Calculated results with some random noise added

beta-gallium(III) oxide, In–Be defect pair (In<sub>Ga</sub>–Be<sub>Ga</sub>) by approximate HSE → binding energy E<sub>b</sub> (Be<sub>Ga</sub><sup>0</sup> + In<sub>Ga</sub><sup>0</sup> → (Be<sub>Ga</sub>-In<sub>Ga</sub>)<sup>0</sup>, isolated defects minus complex) 0.47 eV